Surrogate-model predictions

| formula | symmetry | case | theory | remark | result |
|---|---|---|---|---|---|
| monoclinic HfO2 | P21/c | B on Hf's site next to interstitial F | surrogate HSE06 | shallow levels aren't counted | E(-/2-) - E_VBM 1.84 eV |
| zinc-blende GaAs | - | P_Ga–V_As center | ML-HSE06 | shallow levels aren't counted | E_CBM - E(+/0) 0.47 eV |
| c-In2O3 | - | Mn_In–P_O center | ML-HSE06 | shallow levels aren't counted | E(+/0) - E_VBM 2.32 eV |
| diamond cubic Si | - | Cu_i–Mn_i center | ML-estimated HSE06 | - | binding energy of the complex (Cu_i^+ + Mn_i^0 → (Cu_i–Mn_i)^+, isolated defects minus complex) 0.54 eV |
| w-AlN | - | As_N–Hf_Al center | surrogate HSE06 | - | binding energy of the complex (As_N^0 + Hf_Al^+ → (As_N–Hf_Al)^+, isolated defects minus complex) 0.06 eV |
| 4H-SiC | - | B_Si–Bi_Si center | estimated HSE06 | - | binding energy of the complex (B_Si^- + Bi_Si^+ → (B_Si–Bi_Si)^0, isolated defects minus complex) 0.75 eV |
| monoclinic ZrO2 | P21/c | interstitial Li next to interstitial Li | ML-predicted HSE06 | - | binding energy of the complex (Li_i^+ + Li_i^+ → (Li_i–Li_i)^2+, isolated defects minus complex) -0.02 eV |
| trigonal La2O3 | P-3m1 | interstitial Mg diffusion, hexagonal, q=0 | ML-HSE06 | - | migration barrier 0.82 eV |